Values estimated by a neural network for known or invented materials:

Task: estimate the ML-DFT-r2SCAN result for Fe3B2 (0 1 0) [Cmmm].
Answer: ΔE_ads(OH) at the r²SCAN level -0.67 eV

Q: What does ML-r²SCAN+rVV10 give for WCu2Se4 (2L) (remark: this method failed a lab check)?
A: The work of separation is 0.311 J/m^2.

Q: What does ML-DFT-r2SCAN give for Mg2AlInPd8Rh (3 2 1) [Pm-3]?
A: The work function is 4.45 eV.

Task: estimate the ML-DFT-r2SCAN result for Hf and Zr on each other's sites in Zr3HfO8 [I-42m] (charge: 0).
Answer: E_f (close antisite pair) 0.05 eV